According to ML-r2SCAN+U and HSE06, SrMn3(P2O7)2 (P21/c) has a reflectance in the transparent region below the gap of 0.0621.
At the ML-r²SCAN level, potassium tetrafluorobromate (KBrF4) (Immm) shows a reflectance in the transparent region below the gap of 0.0447.
According to ML-r²SCAN, LiZr2Cu2SnAu3O9 (C2/m) has a reflectance in the transparent region below the gap of 0.182.
According to ML-r2SCAN and r2SCAN+rVV10, phosphorus trioxide (P2O3) (P21/c) has a reflectance in the transparent region below the gap of 0.083.